Estimated by a model fitted to DFT

estimated r²SCAN+rVV10 run on thorium monophosphide (100) on top of lanthanum antimonide (100) finished: W_sep = 0.93 J m-2
estimated r²SCAN+rVV10 run on monoclinic molybdenum dioxide (010) on top of niobium digermanide (10-10) finished: W_sep = 1.8 J m-2
estimated r²SCAN+rVV10 run on I41md TaAs(001) on Fm-3m Co2FeAl(111) finished: W_sep = 5.45 J m-2
estimated r²SCAN+rVV10 run on nickel(110) on top of SrGa4(112) finished: W_sep = 3.15 J m-2
estimated r²SCAN+rVV10 run on BaPd(111) on top of Pd3S(110) finished: W_sep = 2.38 J m-2
estimated r²SCAN+rVV10 run on rhenium(0001) on B-terminated aluminium diboride-structured tantalum diboride (0001) (remark: this method has passed no lab check, and failed one on pairs that react) finished: W_sep = 4.67 J m-2
estimated r²SCAN+rVV10 run on SiGe(110) on top of BiAlO3(11-20) finished: W_sep = 2.35 J m-2
estimated r²SCAN+rVV10 run on α-W(110) on top of molybdenum digermanide (001) finished: W_sep = 4.27 J m-2
estimated r²SCAN+rVV10 run on platinum silicide (011) on top of tungsten mononitride (10-10) finished: W_sep = 1.5 J m-2
estimated r²SCAN+rVV10 run on Ru5Si3(100) on top of molybdenum(100) finished: W_sep = 5.48 J m-2
estimated r²SCAN+rVV10 run on CuZn(110) on NiSi2(110) (fluorite structure) (remark: this method has passed no lab check, and failed one on pairs that react) finished: W_sep = 2.68 J m-2
estimated r²SCAN+rVV10 run on dinickel silicide (100) on top of barium peroxide (110) (remark: this method failed a lab check: work of separation) finished: W_sep = 1.23 J m-2
estimated r²SCAN+rVV10 run on platinum(001) on baryte-structured barium sulfate (100) (remark: this method failed a lab check: a work of adhesion's change between two substrates) finished: W_sep = 0.53 J m-2
estimated r²SCAN+rVV10 run on Hf2Ge(112) on top of Ag3Sn(100) finished: W_sep = 2.62 J m-2
estimated r²SCAN+rVV10 run on neodymium aluminate (01-12) on top of GeAsSe(001) finished: W_sep = 0.58 J m-2
estimated r²SCAN+rVV10 run on nickel subsulfide (01-12) on top of tetragonal lead titanate (210) (remark: this method failed a lab check: work of separation) finished: W_sep = 0.95 J m-2
estimated r²SCAN+rVV10 run on LuIr2(111) on top of Sr3Ti2O7(001) (remark: this method failed a lab check: work of separation) finished: W_sep = 1.49 J m-2
estimated r²SCAN+rVV10 run on PdCoO2(0001) on top of potassium hexachlorostannate (100) (remark: this method failed a lab check: work of separation) finished: W_sep = 0.74 J m-2
estimated r²SCAN+rVV10 run on R-3m PtTe(0001) on P42/mnm MnF2(100) (remark: this method failed a lab check: work of separation) finished: W_sep = 0.27 J m-2
estimated r²SCAN+rVV10 run on rhodium(110) on top of perovskite calcium stannate (010) (remark: this method failed a lab check: work of separation) finished: W_sep = 2.21 J m-2
estimated r²SCAN+rVV10 run on HfRu(110) on top of tin dioxide (110) (remark: this method failed a lab check: work of separation) finished: W_sep = 3.07 J m-2
estimated r²SCAN+rVV10 run on P63/m Nb3Te4(10-10) on F-43m SiC(110) (remark: this method failed a lab check: work of separation) finished: W_sep = 1.41 J m-2
estimated r²SCAN+rVV10 run on Ca(001) on Ni2Si(101) (Co2Si structure) (remark: this method has passed no lab check, and failed one on pairs that react) finished: W_sep = 2.46 J m-2
estimated r²SCAN+rVV10 run on Fm-3m Th(100) on R-3m BaGeF6(11-20) (remark: this method failed a lab check: work of separation) finished: W_sep = 1.01 J m-2
estimated r²SCAN+rVV10 run on YPd3(100) on top of dititanium oxide (01-11) finished: W_sep = 3.6 J m-2
estimated r²SCAN+rVV10 run on copper(100) on top of boron suboxide (01-12) (remark: this method failed a lab check: work of separation) finished: W_sep = 2.92 J m-2
estimated r²SCAN+rVV10 run on actinium dihydride (111) on top of tantalum ditelluride (20-1) finished: W_sep = 1.14 J m-2
estimated r²SCAN+rVV10 run on zinc(0001) on top of BaSiN2(010) (remark: this method failed a lab check: work of separation) finished: W_sep = 0.51 J m-2
estimated r²SCAN+rVV10 run on vanadium phosphide (10-10) on top of dicobalt boride (211) finished: W_sep = 3.54 J m-2
estimated r²SCAN+rVV10 run on niobium tetratelluride (100) on top of indium oxyfluoride (011) (remark: this method failed a lab check: work of separation) finished: W_sep = 0.44 J m-2
estimated r²SCAN+rVV10 run on PdHg(101) on top of lithium sulfide (111) (remark: this method failed a lab check: work of separation) finished: W_sep = 0.57 J m-2
estimated r²SCAN+rVV10 run on zinc(0001) on top of lead selenide (110) (remark: this method failed a lab check: work of separation) finished: W_sep = 0.74 J m-2